Estimates, from a fitted model

# ML-estimated elastic constant C11 [gigapascals]; ML-estimated thermal conductivity [W/mK]; ML-estimated volume per atom [Å³]
yttrium cadmium oxide (Y₂CdO₄) = 190 4.99 14.94
Al₀.₈Co₆.₃₂W₀.₇₀₄Pt₀.₁₇₆ intermetallic = 266 16.0 11.66
C₂GaMn₃ = 289 10.0 10.60
lanthanum rhenium antimonide (LaRe₄Sb₁₂) = 173 2.68 24.0
SCoV = 209 4.82 12.81
TaTiV intermetallic = 177 15.5 16.69
LaPd₂Si₁.₈O₀.₂ = 196 23.2 17.65
MoPd₃ intermetallic = 309 32.1 14.58
Al3Ti5 = 200 7.0 16.79
Ag₀.₉₇Fe₀.₀₃ intermetallic (No. 225) = 120 179 17.05
lithium cobalt calcium oxide (LiCo₀.₉₈Ca₀.₀₂O₂) = 350 9.3 8.11
silver germanide (Ag₂Ge) = 119 32.5 17.35
Sr4Ge3C = 86 1.43 27.2
Sr₃Hg₂I₃F₅ = 59 0.87 23.9
Pd₀.₉Sn₀.₁ intermetallic = 242 37.8 15.18
neodymium titanium tin sulfide (Nd₄Ti₂SnS₁₂) = 111 0.79 20.9